Predictions of a model fitted to DFT for materials that may not exist (not first-principles results):

Formula & Functional & Energy per unit interface area [J m⁻²] \\
\hline
film of HfNi2Ga on AlSb(001) & ML-DFT (r2SCAN) & 0.62 \\
film of FeB4 on ZnTe(110) & ML-DFT (r2SCAN) & 1.87 \\
film of NbCrN on Si(001), with segregated Sb & ML-DFT (r2SCAN) & 0.76 \\
film of PtSn2 on Ge(001) & ML-DFT (r2SCAN) & 0.72 \\
Ni2B on BAs(110) & ML-DFT (r2SCAN) & 1.65 \\
film of Hf2Si on AlGaN2(0001) & ML-DFT (r2SCAN) & -0.63 \\
film of YCu5 on Ge(001) & ML-DFT (r2SCAN) & 0.20 \\
film of Lu on Si(111), with segregated O & ML-DFT (r2SCAN) & -2.95 \\
film of VNi2Ga on GaN(10-10) & ML-DFT (r2SCAN) & 1.51 \\
film of Nb3Ga2 on 6H-SiC(0001) & ML-DFT (r2SCAN) & 2.23 \\
film of Ti3Rh5 on O-terminated diamond(001) & ML-DFT (r2SCAN) & -3.46 \\
film of ScAl3 on c-BN(110) & ML-DFT (r2SCAN) & 2.97 \\